{"formula": "tetragonal Mg3NbGa2", "sg": "I4/mmm, #139", "xc": "ML-DFT (r2SCAN)", "elastic anisotropy index Aᵁ": 1.06}
{"formula": "NdZnTl", "sg": "P-62m", "xc": "ML-DFT (r2SCAN)", "elastic anisotropy index Aᵁ": 0.40}
{"formula": "Au4InP10", "sg": "R3m", "xc": "ML-DFT (r2SCAN)", "elastic anisotropy index Aᵁ": 0.85}
{"formula": "cubic Sn12Co6Pd", "sg": "Im-3, #204", "xc": "ML-DFT (r2SCAN)", "elastic anisotropy index Aᵁ": 0.30}
{"formula": "rhombohedral CuPd2C18", "sg": "R-3m, #166", "xc": "ML-DFT (r2SCAN)", "elastic anisotropy index Aᵁ": 14.5}
{"formula": "hexagonal Y3WGa3Ge2", "sg": "P63mc, #186", "xc": "ML-DFT (r2SCAN)", "elastic anisotropy index Aᵁ": 0.30}
{"formula": "orthorhombic Sc3Bi2Se", "sg": "Immm, #71", "xc": "ML-r2SCAN+rVV10", "elastic anisotropy index Aᵁ": 0.93}
{"formula": "tetragonal CoCd2AsSe4", "sg": "I-4, #82", "xc": "ML-DFT (r2SCAN)", "elastic anisotropy index Aᵁ": 1.11}
{"formula": "orthorhombic TbOs3H4", "sg": "Cmcm, #63", "xc": "ML-DFT (r2SCAN)", "elastic anisotropy index Aᵁ": 0.37}
{"formula": "tetragonal Cu8Ga", "sg": "I4/mmm, #139", "xc": "ML-DFT (r2SCAN)", "elastic anisotropy index Aᵁ": 2.25}
{"formula": "Pd2Bi9Au", "sg": "P4/mmm", "xc": "ML-DFT (r2SCAN)", "elastic anisotropy index Aᵁ": 2.00}
{"formula": "tetragonal NiIr4In5", "sg": "P4/mmm, #123", "xc": "ML-DFT (r2SCAN)", "elastic anisotropy index Aᵁ": 0.76}
{"formula": "monoclinic MgCrP2S7", "sg": "Cc, #9", "xc": "ML-r2SCAN+U", "elastic anisotropy index Aᵁ": 3.8}
{"formula": "rhombohedral Hf4InGaC2", "sg": "R3, #146", "xc": "ML-DFT (r2SCAN)", "elastic anisotropy index Aᵁ": 0.064}
{"formula": "orthorhombic Al2SiO4F2", "sg": "Pnma, #62", "xc": "ML-DFT (r2SCAN)", "elastic anisotropy index Aᵁ": 0.100}
{"formula": "monoclinic V9FeCo6Mo2O24", "sg": "P21/c, #14", "xc": "ML-r2SCAN+U", "elastic anisotropy index Aᵁ": 0.232}